Formula, Symmetry, Theory, Maximum ρλ over the transport axes [×10⁻¹⁶ Ω m²]
intermetallic Ir4Zn, "I4/m, tetragonal", ML-r²SCAN, 18.9
intermetallic TaPtGa4, "P4/mmm, tetragonal", ML-r²SCAN, 29.4
H2Mn2SbTa, "P2_1/m, monoclinic", ML-r²SCAN, 67
LaBe2N2, I4/mcm, ML-r²SCAN, 29.3
barium platinum phosphide (Ba3PtP4), "Immm, orthorhombic", ML-r²SCAN, 205
lanthanum gold carbide (La3AuC2), "P6_3/mmc, hexagonal", ML-r²SCAN, 223
tin tantalum copper germanide (Sn2TaCu3Ge4), "P-4m2, tetragonal", ML-r²SCAN, 58
intermetallic Pd5Pt4Zn4, "I4/m, tetragonal", ML-r²SCAN, 17.3